Machine-learning estimates, not calculations

Q: What does ML-r²SCAN+rVV10 give for tetragonal TiAl<sub>3</sub>(112) with a cubic Laves phase LuIr<sub>2</sub>(110) overlayer?
A: The work of separation is 4.4 J/m².

Q: What does ML-r²SCAN+rVV10 give for Fd-3m C(110) on R-3 ZnPtF6(01-12)?
A: The work of separation is 1 J/m².

Task: estimate the ML-r²SCAN+rVV10 result for rhombohedral KSmS<sub>2</sub>(10-14) with a cubic Fe<sub>3</sub>O<sub>4</sub>(100) overlayer (remark: this method failed a lab check: work of separation).
Answer: work of separation 1 J/m²

Q: What does ML-r²SCAN+rVV10 give for P-3m1 Ti2O(01-11) on Cmc21 Si2N2O(010) (remark: this method failed a lab check: work of separation)?
A: The work of separation is 2.4 J/m².

Task: estimate the ML-r²SCAN+rVV10 result for post-perovskite CaPtO<sub>3</sub>(110) with a rhombohedral perovskite LaCuO<sub>3</sub>(01-12) overlayer (remark: this method failed a lab check: work of separation).
Answer: work of separation 2 J/m²

Task: estimate the ML-r²SCAN+rVV10 result for I4/mmm TiGa3(001) on P63/mmc WS2(0001) (remark: this method failed a lab check: work of separation).
Answer: work of separation 0.9 J/m²

Task: estimate the ML-r²SCAN+rVV10 result for orthorhombic KAs(001) with a hexagonal Ru(0001) overlayer (remark: this method failed a lab check: work of separation).
Answer: work of separation 0.9 J/m²

Q: What does ML-r²SCAN+rVV10 give for Pmn21 TaIrTe4(001) on P4/mmm TaRu(111)?
A: The work of separation is 1.8 J/m².